Task: estimate the ML-r²SCAN+rVV10 result for Pt3Sn(111) on top of RuO2(110) (rutile structure) (remark: this method failed a lab check).
Answer: wetting angle θ 89 degrees

Q: What does ML-r²SCAN+rVV10 give for Pb(001) on top of LaB6(111) (calcium hexaboride structure) (remark: this method failed a lab check)?
A: The wetting angle θ is 54 degrees.

Q: What does ML-r²SCAN+rVV10 give for Co(0001) on TaSi2(10−11) (C40 structure) (remark: this method failed a lab check)?
A: The wetting angle θ is 57 degrees.

Task: estimate the ML-r²SCAN+rVV10 result for Os(0001) on top of B-ended HfB2(0001) (aluminium diboride structure) (remark: this method failed a lab check).
Answer: wetting angle θ 63 degrees